Approximate values from a learned model for real and hypothetical materials (not first-principles results):

- orthorhombic Au3Sn4As [Cmmm, #65]: ML-r2SCAN meta-GGA Drude plasma energy ħΩ_p 6.93 eV
- monoclinic Mg4PtAg5 [C2/m, #12]: ML-r2SCAN meta-GGA Drude plasma energy ħΩ_p 6.81 eV
- trigonal Hf2Tl2N [P-3m1, #164]: ML-r2SCAN+rVV10 Drude plasma energy ħΩ_p 4.77 eV
- monoclinic CaLuSi2 [P2_1/m, #11]: ML-r2SCAN meta-GGA Drude plasma energy ħΩ_p 3.08 eV
- monoclinic GdHg8P15 [Cm, #8]: ML-r2SCAN+rVV10 Drude plasma energy ħΩ_p 1.52 eV
- hexagonal Sc2RuRh [P6_3/mmc, #194]: ML-r2SCAN, from the Fermi surface ⟨ωp⟩ 5.31 eV
- tetragonal LaRh4B4 [P4_2/n, #86]: ML-r2SCAN meta-GGA Drude plasma energy ħΩ_p 2.62 eV
- tetragonal SrTi4NbSi4 [P4/m, #83]: ML-r2SCAN meta-GGA Drude plasma energy ħΩ_p 2.26 eV
- NbSn2S8 [Fddd]: ML-r2SCAN+rVV10 Drude plasma energy ħΩ_p 1.63 eV
- orthorhombic Ca2MnRh2 [Immm, #71]: ML-r2SCAN meta-GGA Drude plasma energy ħΩ_p 3.43 eV
- monoclinic BaLa5P6 [C2/m, #12]: ML-r2SCAN+rVV10 Drude plasma energy ħΩ_p 2.26 eV
- hexagonal TbSc7Ag8Au4 [P6_3/m, #176]: ML-r2SCAN meta-GGA Drude plasma energy ħΩ_p 2.81 eV
- orthorhombic Sr4Rh2Ga3 [Fmm2, #42]: ML-r2SCAN meta-GGA Drude plasma energy ħΩ_p 2.78 eV
- orthorhombic YMgRh [Pnma, #62]: ML-r2SCAN meta-GGA Drude plasma energy ħΩ_p 3.63 eV
- Sc2FeRh [P4/mmm]: ML-r2SCAN meta-GGA Drude plasma energy ħΩ_p 4.14 eV
- MgAl2Sb4Pt4 [P-3m1]: ML-r2SCAN meta-GGA Drude plasma energy ħΩ_p 4.24 eV